Machine-learning estimates, not calculations

When Fm-3m AcH2(111) on P42/mnm Ti2N(110) is calculated with ML-predicted r2SCAN+rVV10, the work of separation (WoS) is 2.02 J/m^2.
When Fm-3m Cs2PbCl6(110) on Fd-3m Lu2Sn2O7(110) is calculated with ML-predicted r2SCAN+rVV10, the work of separation (WoS) is 0.58 J/m^2.
We ran ML-predicted r2SCAN+rVV10 on the Ti$_{2}$Se (110) (Pnnm)/V$_{2}$O$_{5}$ (001) (P2$_{1}$/m) interface (remark: this method failed a lab check: work of separation) and found that its work of separation (WoS) is 4.13 J/m^2.
We ran ML-predicted r2SCAN+rVV10 on P63/mmc AlTi4N3(0001) on Cmcm SrSn(001) and found that its work of separation (WoS) is 2.06 J/m^2.
We ran ML-predicted r2SCAN+rVV10 on the PtAl (100) (P2$_{1}$3)/ZrS (001) (P4/nmm) interface and found that its work of separation (WoS) is 1.43 J/m^2.
When the Mg (0001) (P6$_{3}$/mmc)/K$_{2}$Te (110) (Fm-3m) interface is calculated with ML-predicted r2SCAN+rVV10 (remark: this method failed a lab check: work of separation), the work of separation (WoS) is 0.42 J/m^2.
We ran ML-predicted r2SCAN+rVV10 on the ZrPtGe (100) (Pnma)/Bi$_{2}$GeO$_{5}$ (100) (Cmc2$_{1}$) interface (remark: this method failed a lab check: work of separation) and found that its work of separation (WoS) is 3.85 J/m^2.
When the HoRh (100) (Pm-3m)/CaSb$_{2}$O$_{6}$ (11-20) (P-31m) interface is calculated with ML-predicted r2SCAN+rVV10 (remark: this method failed a lab check: work of separation), the work of separation (WoS) is 4.08 J/m^2.